{"formula": "tetragonal Mn11Al2Sb2Pd21Ru2", "sg": "P4mm", "xc": "ML-r2SCAN", "shear modulus [GPa]": 60}